Machine-learning estimates, not calculations

At the estimated r²SCAN+rVV10 level, NiO(100)/CuSbS2(100) shows an ideal work of separation (W_sep) of 0.74 J/m^2.

According to estimated r²SCAN+rVV10, Ag2BaSnSe4(010)/ZnO2H2(010) has an ideal work of separation (W_sep) of 0.75 J/m^2.

According to estimated r²SCAN+rVV10, YCu5(0001)/Cu2SnTe3(010) has an ideal work of separation (W_sep) of 1.63 J/m^2.

According to estimated r²SCAN+rVV10, Pt2Ge3(001)/Nb(110) has an ideal work of separation (W_sep) of 3.55 J/m^2.

According to estimated r²SCAN+rVV10, SiC(111)B [F-43m]/Na2PtO2(011) has an ideal work of separation (W_sep) of 1.71 J/m^2.

At the estimated r²SCAN+rVV10 level, Pt2Si(100)/RbLuS2(10-14) (remark: this method failed a lab check: work of separation) shows an ideal work of separation (W_sep) of 0.94 J/m^2.

According to estimated r²SCAN+rVV10, Ir(111)/YSi(111) has an ideal work of separation (W_sep) of 4.09 J/m^2.

According to estimated r²SCAN+rVV10, P-6m2 NbN(10-12) on F-43m InAs(100) (remark: this method failed a lab check: work of separation) has an ideal work of separation (W_sep) of 3.14 J/m^2.